Estimates, from a fitted model

ML-estimated formation enthalpy [eV atom⁻¹]:
Al3SeY, -0.78
BrH2ORb, -1.41
AuP2, -0.13
Cl2IP, -0.56
CaTb2Si2, -0.76
Cd2Rh9Y5, -0.65
H2O3Se, -0.89
MgSn2, -0.14
CuI12Se2Tl14, -0.53
La5Au4, -0.75
Ba2LuNbO6, -3.43
BiS, -0.30
Li5Pb4, -0.33
Ba2DyCu3O7, -2.13
B6Mg10O26Sr3Ti2, -3.06
CsBrO2Cl2, -0.82
CdF8In2, -2.62
ZnP4Ta, -0.50
CaFGaO4Si, -3.15
Ca2Hf3Si4, -0.71
Eu4P2Al3Br11, -1.81
Co3Sn2S1.9Se0.1, -0.37
Ba3Sb3ClF26, -2.66
Mn2.25Nb0.75, -0.13